Formula  Space group  Case  Functional  Remark  Result
anticotunnite Cs2S(101) on top of chalcopyrite CuBS2(101)  -  -  ML-r²SCAN+rVV10  this method failed a lab check  work of separation (WoS) 0.80 J/m2
Pd3Ag5  Cmmm  -  ML-DFT (r2SCAN)  -  heat of formation -0.07 eV atom⁻¹
film of VPd2 on Si(001), with Cl segregation  -  -  ML-r²SCAN with HSE06 band edges  this method failed a lab check  electron barrier height 0.60 eV
CdCu2Bi2O7 (cadmium copper bismuth oxide)  I41/a, no. 88  -  ML-DFT (r2SCAN)  -  average electron effective mass 2.35 m_e
SrLa2O4 (strontium lanthanum oxide)  P4mm, no. 99  -  ML-B3LYP  -  optical permittivity ε_opt 3.69
As2SSe2  C2/m, no. 12  (100) face  an ML model of the study of adsorption in HSE06 (starting from r²SCAN+rVV10's structures)  -  CO adsorption energy (HSE06) 0.02 eV
Ta6ZnAuN2 (tantalum zinc gold nitride)  P-1, no. 2  -  ML-DFT (r2SCAN)  -  bulk modulus 237 GPa
BaMg2P2 (barium magnesium phosphide)  P-3m1, no. 164  -  ML-hybrid DFT (HSE06)  -  optical permittivity ε_opt 7.15
Hf9W4Se (hafnium tungsten selenide)  P63/mmc, no. 194  selenium hopping between interstitial positions, path: the easiest  ML-r²SCAN on a learned potential's paths  -  migration energy ΔEm 2.44 eV
CuNO3  C2/m, no. 12  neutral oxygen vacancy, O-rich regime  ML-DFT (r2SCAN)  -  E_form 1.42 eV
CsAcTiS4 (cesium actinium titanium sulfide)  P21/m, no. 11  -  ML-r²SCAN+rVV10  -  low-frequency dielectric constant 10.1
SrAgScTe3 (strontium silver scandium telluride)  Cmcm, no. 63  -  ML-r²SCAN+rVV10  -  bulk modulus 43.4 GPa